Estimated by a model fitted to DFT

When an As-for-B substitution adjacent to a Nb-for-B substitution in hexagonal boron nitride is calculated with ML-estimated HSE (remark: shallow levels aren't counted), the (0/+) thermodynamic transition level above the valence band edge is 2.82 eV.
When the Co interstitial adjacent to the Cr interstitial in c-silicon is calculated with ML-estimated HSE (remark: shallow levels aren't counted), the (+/2+) thermodynamic transition level above the valence band edge is 0.43 eV.
When a Li-for-Al substitution adjacent to the vanadium interstitial in α-alumina is calculated with surrogate HSE (remark: shallow levels aren't counted), the (2−/−) thermodynamic transition level above the valence band edge is 7.32 eV.
We ran ML-HSE on P on Si's site next to S on C's site in 3C-SiC (F-43m) (remark: shallow levels aren't counted) and found that its (+/2+) thermodynamic transition level above the valence band edge is 1.59 eV.
When a vacancy on the Ga sublattice adjacent to a vacancy on the Ga sublattice in wurtzite gallium nitride is calculated with estimated HSE (remark: shallow levels aren't counted), the (2−/−) thermodynamic transition level above the valence band edge is 1.7 eV.
When an As-for-Ga substitution adjacent to the N interstitial in beta-gallium oxide is calculated with ML-estimated HSE (remark: shallow levels aren't counted), the (+/3+) thermodynamic transition level above the valence band edge is 1.51 eV.
When a Ba-for-Hf substitution adjacent to a Si-for-O substitution in m-hafnium oxide is calculated with surrogate HSE (remark: shallow levels aren't counted), the (4−/3−) thermodynamic transition level above the valence band edge is 4.33 eV.
We ran ML-predicted HSE on an Ag-for-Al substitution adjacent to a Sc-for-Al substitution in wurtzite aluminum nitride (remark: shallow levels aren't counted) and found that its (2−/−) thermodynamic transition level above the valence band edge is 2.22 eV.
When a Lu-for-Ge substitution adjacent to the Mn interstitial in tetragonal germanium dioxide is calculated with ML-estimated HSE (remark: shallow levels aren't counted), the (0/+) thermodynamic transition level above the valence band edge is 2.83 eV.
When a B-for-Si substitution adjacent to a Se-for-O substitution in sinoite (disilicon dinitride oxide) is calculated with estimated HSE (remark: shallow levels aren't counted), the (2+/3+) thermodynamic transition level above the valence band edge is 0.14 eV.
When a Re-for-In substitution adjacent to a Te-for-O substitution in IGZO (InGaZnO₄) (P2/m) (long-range-ordered alloy) is calculated with ML-estimated HSE (remark: shallow levels aren't counted), the (3+/4+) thermodynamic transition level above the valence band edge is 1.09 eV.
We ran ML-estimated HSE on a Se-for-O substitution adjacent to a W-for-Be substitution in wurtzite beryllium oxide (remark: shallow levels aren't counted) and found that its (3−/2−) thermodynamic transition level above the valence band edge is 9.05 eV.
We ran ML-HSE on a Hf-for-Ti substitution adjacent to the Cr interstitial in rutile titanium dioxide (remark: shallow levels aren't counted) and found that its (+/2+) thermodynamic transition level above the valence band edge is 2.32 eV.
We ran surrogate HSE on a Na-for-Sc substitution adjacent to a Zr-for-Sc substitution in cubic scandium oxide (Ia3̄) (remark: shallow levels aren't counted) and found that its (3−/−) thermodynamic transition level above the valence band edge is 5.67 eV.
When an Ag-for-W substitution adjacent to a Mo-for-W substitution in 2H-tungsten disulfide is calculated with ML-estimated HSE (remark: shallow levels aren't counted), the (3−/2−) thermodynamic transition level above the valence band edge is 1.45 eV.
We ran estimated HSE on N on O's site next to interstitial O in HfZrO4 (Pc) (an ordered alloy) (remark: shallow levels aren't counted) and found that its (+/2+) thermodynamic transition level above the valence band edge is 1.97 eV.
We ran estimated HSE on an In-for-W substitution adjacent to the Se self-interstitial in 2H-tungsten diselenide (remark: shallow levels aren't counted) and found that its acceptor ionization energy (−/0) is 0.31 eV.
When the Cu interstitial adjacent to the N interstitial in α-tin monoxide is calculated with estimated HSE (remark: shallow levels aren't counted), the (0/2+) thermodynamic transition level above the valence band edge is 0.02 eV.
When a Ge-for-La substitution adjacent to a Zr-for-La substitution in rhombohedral lanthanum aluminate is calculated with ML-HSE (remark: shallow levels aren't counted), the (0/2+) thermodynamic transition level above the valence band edge is 3.45 eV.
When a La-for-Zr substitution adjacent to a Zn-for-Zr substitution in m-zirconia is calculated with ML-HSE (remark: shallow levels aren't counted), the (3−/−) thermodynamic transition level above the valence band edge is 1.81 eV.
We ran ML-HSE on N on C's site next to O on C's site in C (Fd-3m) (remark: shallow levels aren't counted) and found that its (0/+) thermodynamic transition level above the valence band edge is 2.21 eV.
We ran ML-estimated HSE on the Na interstitial adjacent to the Na interstitial in α-quartz silica (remark: shallow levels aren't counted) and found that its (0/2+) thermodynamic transition level above the valence band edge is 5.13 eV.
When a Be-for-B substitution adjacent to an I-for-As substitution in zinc-blende boron arsenide is calculated with ML-predicted HSE (remark: shallow levels aren't counted), the (−/+) thermodynamic transition level above the valence band edge is 1.81 eV.
We ran ML-estimated HSE on the Be interstitial adjacent to the H interstitial in hafnon (hafnium silicate) (remark: shallow levels aren't counted) and found that its (3−/−) thermodynamic transition level above the valence band edge is 7.04 eV.